Formula & Symmetry & Functional & Bulk modulus [GPa] \\
\hline
IrCuNb$_2$ & P4/mmm & ML-r2SCAN meta-GGA & 227 \\